Predictions of a model fitted to DFT for materials that may not exist (not calculations):

non-crystalline Ga0.85Ti0.15O1.575
functional: an ML model of a learned potential
density: 4.32 g/cm³

non-crystalline SiAlOxNy (Si:Al = 53:47, O:N = 70:30)
functional: an ML model of a learned potential
density: 2.75 g/cm³

non-crystalline Si0.49Ti0.43Y0.08O1.96
functional: an ML model of a learned potential
density: 3.13 g/cm³

non-crystalline Si0.11Sb0.11Te0.6Se0.18
functional: an ML model of a learned potential
density: 5.09 g/cm³

amorphous Ta52Si40Ti8 oxide
functional: an ML model of a learned potential
density: 4.69 g/cm³

non-crystalline As0.26Te0.1Se0.64
functional: an ML model of a learned potential
density: 4.41 g/cm³

non-crystalline Sb0.33S0.67
functional: an ML model of a learned potential
density: 3.81 g/cm³

non-crystalline Si0.22As0.28Sb0.15Te0.35
functional: an ML model of a learned potential
density: 4.80 g/cm³

non-crystalline TeSrTaOxNy (Te:Sr:Ta = 49:42:9, O:N = 77:23)
functional: an ML model of a learned potential
density: 4.86 g/cm³

non-crystalline Ga0.12Te0.09S0.79
functional: an ML model of a learned potential
density: 2.79 g/cm³

non-crystalline SiAlTiOxNy (Si:Al:Ti = 65:33:2, O:N = 60:40)
functional: an ML model of a learned potential
density: 2.76 g/cm³

non-crystalline Ti0.47Sr0.27Mg0.15Si0.11O1.58
functional: an ML model of a learned potential
density: 4.00 g/cm³

non-crystalline Mg0.54Y0.25Ge0.21O1.335
functional: an ML model of a learned potential
density: 3.93 g/cm³

non-crystalline Si0.75Y0.25O1.875
functional: an ML model of a learned potential
density: 2.91 g/cm³

non-crystalline Y0.31Ta0.3La0.27Si0.12O1.86
functional: an ML model of a learned potential
density: 6.08 g/cm³

non-crystalline Ge0.03Si0.12Se0.85
functional: an ML model of a learned potential
density: 3.70 g/cm³

non-crystalline Ga0.23Si0.16As0.14Te0.29Se0.18
functional: an ML model of a learned potential
density: 4.51 g/cm³

non-crystalline GeScOxNy (Ge:Sc = 95:5, O:N = 69:31)
functional: an ML model of a learned potential
density: 3.82 g/cm³

non-crystalline SiTaOxNy (Si:Ta = 92:8, O:N = 74:26)
functional: an ML model of a learned potential
density: 2.97 g/cm³

non-crystalline Ge0.19Sb0.14Se0.67
functional: an ML model of a learned potential
density: 4.39 g/cm³

amorphous S80La14Ti6 oxide
functional: an ML model of a learned potential
density: 3.29 g/cm³

non-crystalline Ge0.88Ta0.12O2.06
functional: an ML model of a learned potential
density: 3.65 g/cm³

non-crystalline Y0.54Ge0.31Al0.15O1.655
functional: an ML model of a learned potential
density: 4.49 g/cm³

non-crystalline As0.43Sb0.05Te0.52
functional: an ML model of a learned potential
density: 5.46 g/cm³

non-crystalline SiYTiOxNy (Si:Y:Ti = 82:13:5, O:N = 62:38)
functional: an ML model of a learned potential
density: 3.03 g/cm³

non-crystalline Si0.44Mg0.32Ta0.24O1.8
functional: an ML model of a learned potential
density: 4.02 g/cm³

non-crystalline SiAlYOxNy (Si:Al:Y = 55:33:12, O:N = 75:25)
functional: an ML model of a learned potential
density: 3.04 g/cm³

amorphous Si88Sr12 oxynitride with 18% N
functional: an ML model of a learned potential
density: 2.69 g/cm³

amorphous Mg60Si40 oxynitride with 12% N
functional: an ML model of a learned potential
density: 2.79 g/cm³

non-crystalline Ge0.12As0.26S0.62
functional: an ML model of a learned potential
density: 2.76 g/cm³

non-crystalline Ge0.16As0.27Sb0.1Te0.42Se0.05
functional: an ML model of a learned potential
density: 5.27 g/cm³

amorphous Si90Mg10 oxynitride with 36% N
functional: an ML model of a learned potential
density: 2.62 g/cm³